Machine-learning estimates, not calculations

Task: estimate the ML-predicted HSE result for Cu migration by the interstitial mechanism in SiO2 (P3221) (α-quartz, charge 0).
Answer: migration barrier 0.1 eV

Task: estimate the surrogate HSE result for S on Si's site next to Sc on Si's site in 4H-SiC (P63mc).
Answer: binding energy (positive if they attract) (S_Si(+2) + Sc_Si(-1) → S_Si–Sc_Si(+1)) 1.17 eV

Q: What does estimated HSE give for the oxygen–tungsten complex (O_S–W_S) in 2H-tungsten disulfide (P6_3/mmc) (remark: shallow levels aren't counted)?
A: The transition level above valence band (0/-1) is 1.17 eV.

Task: estimate the ML-predicted HSE result for Ni_i diffusion in tetragonal STO (singly positive).
Answer: migration barrier 1.13 eV

Task: estimate the ML-predicted HSE result for the nitrogen–vacancy complex (N_O–v_Zr) in HZO (Pc) (an ordered alloy) (remark: shallow levels aren't counted).
Answer: transition level above valence band (-3/-5) 3.03 eV

Q: What does surrogate HSE give for the gallium–vacancy complex (Ga_W–v_W) in 2H-tungsten diselenide?
A: The binding energy (positive if they attract) (between neutral defects) is 1.14 eV.

Task: estimate the ML-estimated HSE result for the carbon–magnesium complex (C_Si–Mg_Si) in β-silicon nitride (remark: shallow levels aren't counted).
Answer: transition level above valence band (-1/-2) 1.99 eV

Task: estimate the ML-r²SCAN result for migration of the Ta_Ca–v_Ca pair in fluorite-type calcium fluoride (doubly negative).
Answer: migration barrier 2.63 eV

Task: estimate the ML-HSE result for Nb on Zr's site next to interstitial Fe in monoclinic ZrO2 (P21/c) (remark: shallow levels aren't counted).
Answer: transition level above valence band (0/-1) 4.39 eV

Task: estimate the ML-estimated HSE result for the beryllium–tantalum complex (Be_Ga–Ta_Ga) in gallium nitride.
Answer: binding energy (positive if they attract) (between neutral defects) 3.23 eV

Task: estimate the surrogate r²SCAN result for migration of the Mo_Si–v_Si pair in fluorite-type nickel disilicide.
Answer: migration barrier 1.96 eV

Task: estimate the surrogate HSE result for the gallium–lithium complex (Ga_Al–Li_Al) in α-aluminum oxide (R-3c) (remark: shallow levels aren't counted).
Answer: transition level above valence band (0/-1) 1.19 eV

Task: estimate the ML-estimated HSE result for the scandium–strontium complex (Sc_Ti–Sr_Ti) in rutile titanium dioxide.
Answer: binding energy (positive if they attract) (Sc_Ti(-1) + Sr_Ti(0) → Sc_Ti–Sr_Ti(-1)) 0.19 eV

Task: estimate the ML-predicted HSE result for Al on Ga's site next to interstitial vanadium (V, which isn't a vacancy) in β-Ga2O3 (C2/m).
Answer: binding energy (positive if they attract) (Fermi level at the host's own trapped hole's level) 0.02 eV

Q: What does ML-HSE give for C on As's site next to interstitial Ga in zinc-blende GaAs (F-43m)?
A: The binding energy (positive if they attract) (Fermi level at mid-gap) is 0.83 eV.

Task: estimate the surrogate HSE result for the chromium–nitrogen complex (Cr_i–N_i) in silicon.
Answer: binding energy (positive if they attract) (between neutral defects) 2.17 eV

Q: What does ML-predicted HSE give for the silver–silicon complex (Ag_Ga–Si_In) in CuAu-I ordered InGaAs2 (P-4m2) (an ordered alloy) (remark: shallow levels aren't counted)?
A: The transition level above valence band (0/-1) is 0.22 eV.

Q: What does ML-estimated HSE give for the carbon–fluorine complex (C_i–F_i) in hafnon (hafnium silicate)?
A: The binding energy (positive if they attract) (C_i(+2) + F_i(-1) → C_i–F_i(+1)) is 2.14 eV.

Q: What does surrogate HSE give for the fluorine–antimony complex (F_O–Sb_Sc) in cubic scandia (Ia-3) (remark: shallow levels aren't counted)?
A: The transition level above valence band (-1/-3) is 5.28 eV.

Q: What does surrogate HSE give for N migration by the interstitial mechanism in SnO2 (P42/mnm) (rutile, charge +5)?
A: The migration barrier is 1.11 eV.

Q: What does estimated HSE give for the nitrogen–sodium complex (N_B–Na_i) in h-boron nitride (P6_3/mmc) (remark: shallow levels aren't counted)?
A: The transition level above valence band (+2/+1) is 0.33 eV.

Task: estimate the ML-predicted HSE result for Si_i diffusion in bixbyite yttria (doubly negative).
Answer: migration barrier 1.61 eV

Q: What does estimated HSE give for La on Hf's site next to interstitial Na in monoclinic HfO2 (P21/c)?
A: The binding energy (positive if they attract) (La_Hf(0) + Na_i(+1) → La_Hf–Na_i(+1)) is 0.22 eV.

Task: estimate the ML-predicted HSE result for the calcium–tin complex (Ca_Zn–Sn_Zn) in zinc-blende ZnS.
Answer: binding energy (positive if they attract) (Ca_Zn(0) + Sn_Zn(+2) → Ca_Zn–Sn_Zn(+2)) 0.13 eV

Task: estimate the ML-estimated HSE result for Sn on C's site next to interstitial Fe in C (Fd-3m).
Answer: binding energy (positive if they attract) (Sn_C(0) + Fe_i(-1) → Sn_C–Fe_i(-1)) 1.16 eV

Q: What does ML-HSE give for the fluorine–chromium complex (F_O–Cr_i) in rhombohedral LAO?
A: The binding energy (positive if they attract) (between neutral defects) is 0.71 eV.

Task: estimate the ML-estimated r²SCAN result for As migration by the interstitial mechanism in ZnO (P63mc) (wurtzite, charge +1).
Answer: migration barrier 0.86 eV

Task: estimate the surrogate HSE result for the arsenic–oxygen complex (As_S–O_i) in 2H-molybdenum disulphide (remark: shallow levels aren't counted).
Answer: transition level above valence band (0/-1) 0.5 eV

Q: What does ML-estimated HSE give for the tin–zinc complex (Sn_Si–Zn_Si) in zinc-blende SiGe (an ordered alloy)?
A: The binding energy (positive if they attract) (Sn_Si(0) + Zn_Si(-1) → Sn_Si–Zn_Si(-1)) is 0.05 eV.

Task: estimate the ML-estimated HSE result for the beryllium–iron complex (Be_i–Fe_i) in cadmium telluride.
Answer: binding energy (positive if they attract) (Fermi level at the valence band's top) -0.86 eV

Q: What does ML-estimated HSE give for the carbon–niobium complex (C_P–Nb_Ga) in gallium phosphide?
A: The binding energy (positive if they attract) (C_P(-1) + Nb_Ga(+2) → C_P–Nb_Ga(+1)) is 0.9 eV.

Q: What does ML-predicted HSE give for the gallium–lithium complex (Ga_In–Li_In) in bixbyite indium(III) oxide (Ia-3) (remark: shallow levels aren't counted)?
A: The transition level above valence band (+1/0) is 0.72 eV.